# Surrogate-model predictions for materials that may not exist (not simulated directly)

ML-r2SCAN with HSE06 band edges predicts that a Si vacancy (VSi) in Zn2SiO4 phase II (remark: further charges may be stable) has a donor level (+/0) above Ev of 2.19 eV.

ML-r2SCAN gives La2YHfNbO8 in Pbca an electronic contribution to the dielectric constant from r2SCAN of 5.52.